Properties predicted by machine learning for materials that may not exist (not calculations).

We ran ML-r²SCAN on tetragonal Sc4NbFe3 [#123] and found that its spin polarization of the current is 20 %.
When orthorhombic Ba3ReGe [#69] is calculated with ML-r²SCAN, the spin polarization of the current is 1 %.
When orthorhombic BiCuRhO4 [#74] is calculated with ML-r2SCAN+U, the spin polarization of the current is -72 %.
We ran ML-r²SCAN on tetragonal Ti3Mn15V2Ge6 [#123] and found that its spin polarization of the current is 28 %.
When orthorhombic Cr3Pd3La2 [#65] is calculated with ML-r²SCAN, the spin polarization of the current is 3 %.
When cubic Cu2Ag3Pd6Au [#225] is calculated with ML-r²SCAN, the spin polarization of the current is 15 %.
When Ta6W5Ir [C2/m] is calculated with ML-r²SCAN, the spin polarization of the current is -5 %.
When orthorhombic Li3AgRu3O13 [#50] is calculated with ML-r2SCAN+U, the spin polarization of the current is 99 %.
When orthorhombic Os5Pt [#38] is calculated with ML-r²SCAN, the spin polarization of the current is 5 %.
We ran ML-r²SCAN on tetragonal Hf6Zr2ScCuAu2 [#139] and found that its spin polarization of the current is 1 %.
When orthorhombic Zn2PtRu3O12 [#65] is calculated with ML-r²SCAN, the spin polarization of the current is 5 %.
We ran ML-r²SCAN on hexagonal Sc4CuSi2Sr [#187] and found that its spin polarization of the current is 9 %.